Surrogate-model predictions

Crystal	Functional	Remark	Result
face-centered cubic Al(111) on orthorhombic SiSe<sub>2</sub>(110)	surrogate r²SCAN+rVV10	this method failed a lab check: work of separation	ideal work of separation (W<sub>sep</sub>) 0.26 J/m2
Im-3m W(110) on Fm-3m ScSe(100)	surrogate r²SCAN+rVV10	-	ideal work of separation (W<sub>sep</sub>) 2.09 J/m2
CrSi2-type TaGe<sub>2</sub>(0001) on cubic CdSe(111)A	surrogate r²SCAN+rVV10	this method failed a lab check: work of separation	ideal work of separation (W<sub>sep</sub>) 1.04 J/m2
orthorhombic CrB(010) on cubic LaSb(100)	surrogate r²SCAN+rVV10	-	ideal work of separation (W<sub>sep</sub>) 2.32 J/m2
Cmcm HfSi2(010) on Pa-3 RuS2(100)	surrogate r²SCAN+rVV10	this method failed a lab check: work of separation	ideal work of separation (W<sub>sep</sub>) 2.74 J/m2
CuZn(110)/Li<sub>2</sub>CO<sub>3</sub>(001) interface	surrogate r²SCAN+rVV10	this method failed a lab check: a work of adhesion's change between two substrates	separation work 0.39 J/m2
P213 CoSi(100) on P4/mmm CuAu(001)	surrogate r²SCAN+rVV10	-	ideal work of separation (W<sub>sep</sub>) 3.36 J/m2
cubic PrH<sub>2</sub>(111) on tetragonal BiOI(001)	surrogate r²SCAN+rVV10	this method failed a lab check: work of separation	ideal work of separation (W<sub>sep</sub>) 0.41 J/m2